crystal, symmetry, case, theory, remark, result
CdFeO3, "C2/c, No. 15", -, ML-r2SCAN+U, -, effective hole mass 2.72 m_e
N in Ru at 600 K, -, -, ML-DFT (r2SCAN), -, free energy of solute segregation to grain boundaries -1.14 eV
La2LuGa4AlO12, "I41/acd, No. 142", -, ML-DFT (r2SCAN), -, effective mass of electrons 0.40 m_e
non-crystalline S0.79Y0.14Ge0.07, -, -, ML-DFT (r2SCAN), a learned potential made the glass, εs 8.8
TeH (2 0 -3), "C2/m, No. 12", -, ML-r2SCAN+rVV10, -, surface formation energy 0.21 J/m2
KH4C2PO6, "P21, No. 4", -, ML-hybrid DFT (HSE06), -, estimated energy gap 6.88 eV
SmSI (0001) [R-3m] with a MoC (10-10) [P-6m2] overlayer, -, -, ML-r2SCAN+rVV10 with HSE06 band edges, this method failed a lab check; 4f levels left out, barrier height ΦBn 1.76 eV
Ba4Mg3Hg8Pd3, "P21, No. 4", "neutral Ba vacancy defect, in the barium-rich limit", ML-DFT (r2SCAN), -, defect formation enthalpy ΔHf 2.57 eV
"InAsP (P fraction 0.8125)/HgCdS (Hg fraction 0.25) interface, (001) orientation, at the in-plane lattice constant of InP", -, -, ML-HSE06 with spin–orbit coupling, this method failed a lab check, valence band step from Hg0.25Cd0.75S to InAs0.1875P0.8125 0.75 eV
Ti2V3O10, "Pmn21, No. 31", Sn-for-vanadium substitution, "an ML model of the study of a defect (r2SCAN, against HSE06's band edges)", further charges may be stable, "defect formation energy E_f (EF at midgap, most favorable chemical potentials) 1.33 eV"
CuInGe2Bi4 (1 2 3), "I-4, No. 82", -, ML-r2SCAN+rVV10, -, surface formation energy 0.53 J/m2
Li2LaAl2, "R-3m, No. 166", -, ML-DFT (r2SCAN), -, K0 42.6 GPa